La3TaO7(001)/PbSe(110) interface by ML-r²SCAN+rVV10 → interface dipole potential -0.80 eV
tetragonal SbH4I (space group P4/nmm, no. 129) by ML-r²SCAN+rVV10 → constant-volume specific heat capacity at 298 K 0.347 kJ/(kg K)
monoclinic Rb3YI6 (space group C2, no. 5) by ML-r²SCAN+rVV10 shifted to the HSE06 gap → direct optical absorption onset E_onset at 10 μm⁻¹ 4.73 eV
tetragonal Na2SrP4O12 (space group I-4, no. 82) by ML-DFT-r2SCAN → max. thickness-mode k² 1.47 %